These calculated values have been blurred a little, so none is exact

1. 4H-SiC [P63mc], P on C's site next to interstitial O: approximate HSE06 binding energy (positive if they attract) (P_C(+1) + O_i(-2) → P_C–O_i(-1)) 1.35 eV
2. monoclinic ordered Hf0.5Zr0.5O2 [Pc, no. 7], carbon replacing oxygen next to nitrogen replacing oxygen (C_{O}–N_{O}), ordered alloy: approximate HSE06 (remark: a level of C_O–N_O may be missing) binding energy (positive if they attract) (C_O(+2) + N_O(-1) → C_O–N_O(+1)) 2.78 eV
3. monoclinic HfO2 [P21/c, no. 14], barium replacing hafnium next to niobium replacing hafnium (Ba_{Hf}–Nb_{Hf}): approximate HSE06 (remark: the host may rearrange around Ba_Hf–Nb_Hf(+2); a lower state of Ba_Hf–Nb_Hf(+2) may be missing; the host may rearrange around Ba_Hf(+1); a lower state of Ba_Hf(+1) may be missing) binding energy (positive if they attract) (Ba_Hf(+1) + Nb_Hf(+1) → Ba_Hf–Nb_Hf(+2)) 0.07 eV